# Output of a DFT surrogate for real and hypothetical materials (not calculations)

We ran ML-r2SCAN+rVV10 on a film of Pnma SrRuO3(100) on P4/mmm CoPt(101) and found that its shortest distance across the interface is 1.9 Å.